Approximate values: calculated results with some random noise added.

Our approximate HSE06 estimate of the complex binding energy (neutral pair from neutral constituents, positive means attraction) for Hf on Si's site next to P on Si's site in α-quartz SiO2 (P3221) is 0.50 eV.
For the complex formed by Ga-site Be and Ga-site Fe in beta-gallia, the approximate HSE06 complex binding energy (neutral pair from neutral constituents, positive means attraction) is 0.09 eV.
When the complex formed by a vacancy on the O sublattice and a vacancy on the Si sublattice in hafnium orthosilicate (I41/amd, No. 141) (remark: v_O–v_Si can rearrange into a lower defect; v_Si(0) can rearrange into a lower defect; v_Si can rearrange into a lower defect) is treated with approximate HSE06, the complex binding energy (neutral pair from neutral constituents, positive means attraction) is 6.36 eV.
Question: For the complex formed by Si-site Mg and Si-site Sc in 4H-carborundum, what is the complex binding energy (neutral pair from neutral constituents, positive means attraction) in approximate HSE06? Answer: about 0.2 eV.
Within the approximate HSE06 approximation, the complex binding energy (neutral pair from neutral constituents, positive means attraction) for a vacancy of As next to interstitial H in zinc-blende AlAs (F-43m) takes the value about 3.0 eV.
The approximate HSE06 value of the complex binding energy (neutral pair from neutral constituents, positive means attraction) for P on N's site next to interstitial Ga in wurtzite GaN (P63mc) is 0.4 eV.
For the complex binding energy (neutral pair from neutral constituents, positive means attraction) of a vacancy of N next to a vacancy of Si in Si2N2O (Cmc21) (remark: v_N–v_Si can rearrange into a lower defect; v_N(0) can rearrange into a lower defect; v_N can rearrange into a lower defect; v_Si can rearrange into a lower defect), approximate HSE06 yields about 4.66 eV.
The value we adopt for the approximate HSE06 complex binding energy (neutral pair from neutral constituents, positive means attraction) of the complex formed by Al-site C and a vacancy on the Al sublattice in alpha-aluminium oxide (remark: v_Al can rearrange into a lower defect) is 5.3 eV.
Applied to the complex formed by Si-site Al and H at an interstitial site in 4H-carborundum, approximate HSE06 gives the complex binding energy (neutral pair from neutral constituents, positive means attraction) as 3.80 eV.
Within approximate HSE06, the complex binding energy (neutral pair from neutral constituents, positive means attraction) for the complex formed by O-site F and O-site F in sinoite (disilicon dinitride oxide) (remark: the host may rearrange around F_O(0)) comes to 1.80 eV.
The complex binding energy (neutral pair from neutral constituents, positive means attraction) obtained with approximate HSE06 for the complex formed by a substitutional S dopant and Cl at an interstitial site in diamond cubic elemental silicon is about 1.76 eV.
Applied to the complex formed by Si-site Al and Si-site B in hafnium orthosilicate (I41/amd, No. 141) (remark: Al_Si–B_Si can rearrange into a lower defect), approximate HSE06 gives the complex binding energy (neutral pair from neutral constituents, positive means attraction) as 0.77 eV.
The complex binding energy (neutral pair from neutral constituents, positive means attraction) for the complex formed by a vacancy on the O sublattice and H at an interstitial site in sinoite (disilicon dinitride oxide) (remark: the atom fills the vacancy), according to approximate HSE06, is about 1.35 eV.
